Task: estimate the ML-r²SCAN result for InMg₃N₃ (space group P2₁/c).
Answer: electronic part of the relative permittivity at the r²SCAN level 5.9

Task: estimate the ML-r2SCAN+rVV10 result for amorphous P80Al10Mn10 oxide (remark: a learned potential made the glass).
Answer: E_form -2.3 eV/atom

Q: What does ML-HSE give for interstitial Si in Sr5Si2N6 (space group P212121) (remark: further charges may be stable)?
A: The trap level E_t − E_v (+/0) is 2.0 eV.

Q: What does ML-r²SCAN give for CoIr₂La₈Ni (space group Cmmm)?
A: The ω_p is 2.5 eV.

Q: What does ML-HSE give for the point defect Ga_Al in ordered In₀.₅Al₀.₅P (space group I4̄2d) (remark: further charges may be stable)?
A: The trap level E_t − E_v (+/0) is 0.0 eV.

Task: estimate the ML-r2SCAN on a learned potential's paths result for Ca migration by the vacancy mechanism in Ca2SnO4 (space group I4/mmm) (charge: 2, path: the easiest).
Answer: activation energy for migration 0.9 eV

Task: estimate the ML-r2SCAN+rVV10 result for the (Te_Se + Se_Te) defect complex in Al₂SeTe₂ (space group Imm2) (charge: 0).
Answer: antisite pair formation energy (nearby sites) 0.1 eV

Task: estimate the ML-r²SCAN result for Pt₁₃TeZn₉ (space group P2₁).
Answer: E_f -0.5 eV/atom

Q: What does ML-r2SCAN+rVV10 give for BaBi₃Mg₂ScY₂ (space group Cmm2)?
A: The ω_p is 2.0 eV.

Task: estimate the ML-r²SCAN result for O₁₃Sc₂Zr₅ (space group R3).
Answer: ε_inf 4.9

Q: What does ML-r²SCAN give for Ta2Si on SiGe(110)?
A: The interface energy per unit area is 1.4 J/m².

Q: What does ML-r²SCAN give for the (101̄1) Ir₉La₄NiPd₂Sc₂ surface (space group R3̄m)?
A: The γ_surf is 1.8 J/m².

Task: estimate the ML-RPBE result for the (101) surface of Cr3Y2 (space group P4/mbm).
Answer: N adsorption energy (RPBE) -2.3 eV

Q: What does ML-r2SCAN with HSE06 band edges give for the point defect Al_Zn in As₂BaZn₂ (space group Pnma) (at the chemical potential limit most favorable to the defect) (remark: further charges may be stable)?
A: The defect formation energy at mid-gap is 0.3 eV.

Task: estimate the ML-r²SCAN result for AlBi₂InSm₂ (space group Pnma).
Answer: intrinsic resistivity at 300 K 62 uOhm cm

Task: estimate the ML-r²SCAN result for NaPZn (space group P6₃mc).
Answer: E_f -0.5 eV/atom